Estimates, from a fitted model

compound | ML-estimated thermal conductivity [W/mK]
Cs3Gd2I6Cl3 = 0.493
Sc6CdGe5 = 10.9
BeAl1.97Cr0.03O4 = 26.8
Cu2MoO4 = 1.43
KCo2H3Se2O10 = 1.77
In1.87Pb0.13O3 = 5.6
Re3ClO4 = 5.2
YNiF5 = 2.84